monoclinic Tb<sub>6</sub>AgS<sub>5</sub> (space group C2/m, No. 12) / ML-r2SCAN meta-GGA / plasma frequency: 2.81 eV